Calculated results with some random noise added

{"compound": "monoclinic HfO₂", "space_group": "P2₁/c, No. 14", "system": "pair made of Ta at the Hf position and C at the O position", "method": "approximate HSE06 hybrid DFT", "binding energy (positive if they attract) (C_O(+3) + Ta_Hf(+1) → C_O–Ta_Hf(+4)) [eV]": -0.36}
{"compound": "α-quartz SiO₂", "space_group": "P3₂21, No. 154", "system": "pair made of a Li interstitial and Al at the Si position", "method": "approximate HSE06 hybrid DFT", "remark": "some electrons of Al_Si–Li_i(-2) may be the host's own; the host may rearrange around Li_i(-1)", "binding energy (positive if they attract) (Al_Si(-1) + Li_i(-1) → Al_Si–Li_i(-2)) [eV]": 0.08}
{"compound": "HfZrO₄", "space_group": "Pc, No. 7", "system": "pair made of Y at the Zr position and Sc at the Hf position, an ordered alloy", "method": "approximate HSE06 hybrid DFT", "remark": "the host may rearrange around Sc_Hf–Y_Zr(+2); the host may rearrange around Sc_Hf(+1); the host may rearrange around Y_Zr(+1)", "binding energy (positive if they attract) (Sc_Hf(+1) + Y_Zr(+1) → Sc_Hf–Y_Zr(+2)) [eV]": 1.32}
{"compound": "GaN", "system": "pair made of a Li interstitial and Ca at the Ga position", "method": "approximate HSE06 hybrid DFT", "binding energy (positive if they attract) (between neutral defects) [eV]": 3.18}
{"compound": "4H-SiC", "system": "pair made of a missing Si atom and P at the Si position", "method": "approximate HSE06 hybrid DFT", "remark": "P_Si–v_Si can rearrange into a lower defect; v_Si can rearrange into a lower defect", "binding energy (positive if they attract) (Fermi level at mid-gap) [eV]": 0.6}
{"compound": "AlN", "system": "pair made of Si at the Al position and Ca at the Al position", "method": "approximate HSE06 hybrid DFT", "binding energy (positive if they attract) (between neutral defects) [eV]": 5.18}
{"compound": "α-Al2O3", "space_group": "R-3c", "system": "C on Al's site next to Ca on Al's site", "method": "approximate HSE06 hybrid DFT", "remark": "the host may rearrange around C_Al–Ca_Al(+2)", "binding energy (positive if they attract) (C_Al(+1) + Ca_Al(+1) → C_Al–Ca_Al(+2)) [eV]": 1.68}
{"compound": "diamond cubic Si", "space_group": "Fd-3m", "system": "Al on Si's site next to interstitial Cr", "method": "approximate HSE06 hybrid DFT", "binding energy (positive if they attract) (between neutral defects) [eV]": 1.75}